Estimates for ideal, clean interfaces

Q: What does ML-estimated r²SCAN+rVV10 give for AgScSe₂ (101̄0) [P3̄m1]/strontium hydride (001) [Pnma]?
A: The work of separation per unit area is 1.06 J m-2.

Task: estimate the ML-estimated r²SCAN+rVV10 result for aluminum phosphate (101̄0) [P3₁21]/lead(II) oxide (100) [Pbcm].
Answer: work of separation per unit area 0.26 J m-2

Q: What does ML-estimated r²SCAN+rVV10 give for Ir₃Ge₇ (100) [Im3̄m]/Ca₂AsI (101̄4) [R3̄m] (remark: this method failed a lab check: work of separation)?
A: The work of separation per unit area is 1.11 J m-2.

Task: estimate the ML-estimated r²SCAN+rVV10 result for Fm-3m HoTe(100) on Pbcm CaNb2O4(100) (remark: this method failed a lab check: work of separation).
Answer: work of separation per unit area 1.11 J m-2

Q: What does ML-estimated r²SCAN+rVV10 give for bismuth oxide (010) [P2₁/c]/strontium oxide (100) [Fm3̄m]?
A: The work of separation per unit area is 0.41 J m-2.

Q: What does ML-estimated r²SCAN+rVV10 give for CoPt (101) [P4/mmm]/scandium tantalate (010) [P2/c] (remark: this method failed a lab check: work of separation)?
A: The work of separation per unit area is 1.02 J m-2.

Task: estimate the ML-estimated r²SCAN+rVV10 result for Sr(001) on Si3N4(0001) (β-silicon nitride structure) (remark: this method failed its lab check).
Answer: interface separation energy 1.78 J m-2

Task: estimate the ML-estimated r²SCAN+rVV10 result for P-62m TaN(10-10) on P-3m1 Rb2PtC2(11-20) (remark: this method failed a lab check: work of separation).
Answer: work of separation per unit area 1.52 J m-2

Task: estimate the ML-estimated r²SCAN+rVV10 result for ruthenium (0001) [P6₃/mmc]/Ca₄As₂O (001) [I4/mmm] (remark: this method failed a lab check: work of separation).
Answer: work of separation per unit area 1.68 J m-2

Q: What does ML-estimated r²SCAN+rVV10 give for dinickel germanide (101) [Pnma]/Ni₃Ge (111) [Pm3̄m]?
A: The work of separation per unit area is 3.38 J m-2.

Q: What does ML-estimated r²SCAN+rVV10 give for ruthenium aluminide (110) [Pm3̄m]/copper dialuminide (110) [I4/mcm]?
A: The work of separation per unit area is 3.82 J m-2.

Q: What does ML-estimated r²SCAN+rVV10 give for gold (111) [Fm3̄m]/magnesium telluride (112̄0) [P6₃mc] (remark: this method failed a lab check: work of separation)?
A: The work of separation per unit area is 0.99 J m-2.

Task: estimate the ML-estimated r²SCAN+rVV10 result for P42/mnm GeO2(100) on R-3m Ca2PI(10-14).
Answer: work of separation per unit area 1.04 J m-2

Q: What does ML-estimated r²SCAN+rVV10 give for R-3c Ni3C(10-14) on P63/mmc Zn(10-10)?
A: The work of separation per unit area is 3.59 J m-2.

Q: What does ML-estimated r²SCAN+rVV10 give for nickel nitride (101̄1) [P6₃22]/HgIn (112̄0) [R3̄m]?
A: The work of separation per unit area is 3.04 J m-2.

Task: estimate the ML-estimated r²SCAN+rVV10 result for LiZn (110) [Fd3̄m]/ruthenium diantimonide (010) [Pnnm] (remark: this method failed a lab check: work of separation).
Answer: work of separation per unit area 1.67 J m-2